Machine-learning estimates, not calculations

Task: estimate the estimated r2SCAN+rVV10 result for TaIr3(110) [Pm-3m] on a scandium monogermanide (001) [Cmcm] substrate.
Answer: interfacial work of separation 4.47 J m-2

Task: estimate the estimated r2SCAN+rVV10 result for titanium monoselenide (10-10) [P63/mmc] on a titanium monoboride (001) [Pnma] substrate.
Answer: interfacial work of separation 2.65 J m-2

Task: estimate the estimated r2SCAN+rVV10 result for Nb5Se4(110) [I4/m] on a trimolybdenum silicide (100) [Pm-3n] substrate.
Answer: interfacial work of separation 2.19 J m-2

Task: estimate the estimated r2SCAN+rVV10 result for yttrium scandate (001) [Pnma] on an osmium diphosphide (010) [Pnnm] substrate.
Answer: interfacial work of separation 1.52 J m-2

Q: What does estimated r2SCAN+rVV10 give for mercury polonide (100) [Fm-3m] on a Hf2Ge(101) [I4/mcm] substrate?
A: The interfacial work of separation is 1.96 J m-2.

Task: estimate the estimated r2SCAN+rVV10 result for beryllium selenide (111)A [F-43m] on a rubidium telluride (111) [Fm-3m] substrate.
Answer: interfacial work of separation 0.42 J m-2

Q: What does estimated r2SCAN+rVV10 give for cerium(001) deposited on Hf-terminated hafnium diboride (0001) (aluminium diboride structure) (remark: this method has passed no lab check, and failed one on pairs that react)?
A: The interfacial work of separation is 2.95 J m-2.

Task: estimate the estimated r2SCAN+rVV10 result for Pd(111) on V-ended V2AlC(0001) (211 MAX structure) (remark: this method has passed no lab check, and failed one on pairs that react).
Answer: interfacial work of separation 5.37 J m-2